1. La3Nd10Ga3Se12S12 (space group I212121): ML-DFT-r2SCAN Poisson's ratio ν 0.286
2. BaInSi3 (space group I4mm): ML-DFT-r2SCAN stiffness matrix element C13 34 GPa
3. Ca2Al2TlGa3 (space group Cm): ML-DFT-r2SCAN dielectric loss factor ε″ at 633 nm wavelength 32.7
4. Y6CoP2S3 (space group C2/m): ML-DFT-r2SCAN mean imaginary dielectric constant ε₂ due to interband transitions at wavelengths of 800 to 2500 nm 19.0
5. CuIn5S8 thiospinel: ML-DFT-r2SCAN estimated minimum vertical gap between the valence and conduction bands 0.38 eV
6. TiHg5 (space group Cmcm): ML-r2SCAN+rVV10 lattice vibrational free energy at 600 K -284 meV per atom
7. GaAs/Ga0.5625Al0.4375N heterojunction, strained to In0.0625Al0.9375N (10−10): ML-HSE06 + SOC estimated E_g(Al0.4375Ga0.5625N) 3.65 eV
8. Sr3BeO (space group Pm-3m): ML-r2SCAN+rVV10 atomic volume 27.3 Å3/atom
9. Hf3Al3GaSn2Au3 (space group I-43m): ML-DFT-r2SCAN reflectivity (550 nm) 52.2 %
10. thallium dilead pentabromide (space group I4/mcm), (1 0 1) facet: ML-r2SCAN+rVV10 isotropic surface stress f (tensile positive) 0.17 N/m
11. ErCe3 (space group P63/mmc): ML-DFT-r2SCAN maximum plasma frequency 2.77 eV
12. Li2VSe3S (space group P-31m): ML-r2SCAN+rVV10 saturation magnetization 0.011 T